Machine-learning estimates, not calculations

Cmcm ScGe(001) on I4/mmm Sr2TiO4(110)
functional: estimated r2SCAN+rVV10
remark: this method failed a lab check: work of separation
ideal work of separation: 1.53 J/m2

hcp Er (0001)/trigonal Ti₂O (101̄0) interface
functional: estimated r2SCAN+rVV10
ideal work of separation: 3.4 J/m2

hexagonal AlB₂ (0001)/cubic LaSe (100) interface
functional: estimated r2SCAN+rVV10
ideal work of separation: 2.29 J/m2

P63/mmc Co(0001) on P63/mmc Na3P(10-10)
functional: estimated r2SCAN+rVV10
remark: this method failed a lab check: work of separation
ideal work of separation: 0.68 J/m2

orthorhombic ScAlN₂ (100) [wurtzite (11-20)]/tetragonal ScVO₄ (110) interface
functional: estimated r2SCAN+rVV10
ideal work of separation: 1.44 J/m2

cubic TiW (110) [bcc (110)]/tetragonal Cs₂HgO₂ (001) interface
functional: estimated r2SCAN+rVV10
remark: this method failed a lab check: work of separation
ideal work of separation: 0.52 J/m2

tetragonal NbTe₄ (100)/trigonal BaMg₂Bi₂ (101̄1) interface
functional: estimated r2SCAN+rVV10
remark: this method failed a lab check: work of separation
ideal work of separation: 0.48 J/m2

orthorhombic Ba₂ZnAs₂ (110)/orthorhombic Ca₂Si (001) interface
functional: estimated r2SCAN+rVV10
ideal work of separation: 0.94 J/m2

monoclinic BiVO₄ (010)/X₁-La₂SiO₅ (100) interface
functional: estimated r2SCAN+rVV10
ideal work of separation: 1.11 J/m2

I4/mcm Co2B(101) on Pnma Ni3B(001)
functional: estimated r2SCAN+rVV10
ideal work of separation: 5.3 J/m2

hexagonal FeSn (202̄1)/WC-type MoP (101̄1) interface
functional: estimated r2SCAN+rVV10
ideal work of separation: 2.66 J/m2

cubic Ir (111)/hexagonal BaAg₅ (112̄1) interface
functional: estimated r2SCAN+rVV10
ideal work of separation: 2.77 J/m2

orthorhombic VB (111)/orthorhombic Fe₃C (010) interface
functional: estimated r2SCAN+rVV10
ideal work of separation: 5.4 J/m2

pyrite-type PdSb₂ (100)/NaCl-type LaBi (100) interface
functional: estimated r2SCAN+rVV10
ideal work of separation: 1.14 J/m2

film of Au (111) on LiF (001)
functional: estimated r2SCAN+rVV10
remark: this method failed a lab check: a work of adhesion's change between two substrates
ideal work of separation: 0.41 J/m2

Pm-3m TmTl(100) on C2/c BiVO4(010)
functional: estimated r2SCAN+rVV10
remark: this method failed a lab check: work of separation
ideal work of separation: 3.49 J/m2